Neural-network predictions for possibly hypothetical materials (not first-principles results)

magnesium silicon strontium oxide glass (Si/(Mg+Si+Sr) = 0.36, Sr/(Mg+Si+Sr) = 0.21)
functional: ML-r²SCAN
remark: a learned potential made the glass
predicted gap with tail states: 4.16 eV

strontium silicon yttrium oxide glass (Si/(Sr+Si+Y) = 0.27, Y/(Sr+Si+Y) = 0.14)
functional: ML-HSE06
remark: a learned potential made the glass
predicted gap with tail states: 4.75 eV

amorphous Sb22As13Se24S41
functional: ML-r²SCAN+D3
remark: a learned potential made the glass
predicted gap without tail states: 1.56 eV

SiSrYON glass (24.3 at.% Si, 11.1 at.% Sr, 4.4 at.% Y, 48.2 at.% O and 12 at.% N)
functional: ML-r²SCAN
remark: a learned potential made the glass
predicted gap with tail states: 3.60 eV

amorphous As46Sb17Te37
functional: ML-r²SCAN+D3
remark: a learned potential made the glass
predicted gap without tail states: 1.02 eV

Se-As-Si-Ga-S glass (20 at.% As, 13 at.% Si, 12 at.% Ga and 6 at.% S, balance Se)
functional: ML-HSE06
remark: a learned potential made the glass
predicted gap without tail states: 2.36 eV

SiAlYON glass (28.3 at.% Si, 6.6 at.% Al, 3.9 at.% Y, 39.2 at.% O and 22 at.% N)
functional: ML-r²SCAN
remark: a learned potential made the glass
predicted gap with tail states: 3.57 eV

silicon aluminum yttrium oxide glass (Al/(Si+Al+Y) = 0.16, Y/(Si+Al+Y) = 0.11)
functional: ML-HSE06
remark: a learned potential made the glass
predicted gap with tail states: 5.95 eV

amorphous Ge17Si6Se77
functional: ML-HSE06
remark: a learned potential made the glass
predicted gap without tail states: 2.43 eV

Ga-Si-Te glass (44 at.% Si and 11 at.% Te, balance Ga)
functional: ML-r²SCAN+D3
remark: a learned potential made the glass
predicted gap without tail states: 1.54 eV

Se-Te-Sb glass (30 at.% Te and 19 at.% Sb, balance Se)
functional: ML-HSE06
remark: a learned potential made the glass
predicted gap without tail states: 1.30 eV

amorphous Ge21Sb24Se33S22
functional: ML-r²SCAN+D3
remark: a learned potential made the glass
predicted gap without tail states: 1.57 eV

titanium strontium silicon oxide glass (Sr/(Ti+Sr+Si) = 0.32, Si/(Ti+Sr+Si) = 0.14)
functional: ML-HSE06
remark: a learned potential made the glass
predicted gap with tail states: 4.43 eV

As-Te-Sb-Ge-Se glass (33 at.% Te, 17 at.% Sb, 13 at.% Ge and 4 at.% Se, balance As)
functional: ML-HSE06
remark: a learned potential made the glass
predicted gap without tail states: 1.37 eV

amorphous Ge60Al22Y18 oxynitride with 17% N
functional: ML-r²SCAN
remark: a learned potential made the glass
predicted gap with tail states: 3.18 eV

Se-S-Sb glass (28 at.% S and 7 at.% Sb, balance Se)
functional: ML-r²SCAN+D3
remark: a learned potential made the glass
predicted gap without tail states: 1.60 eV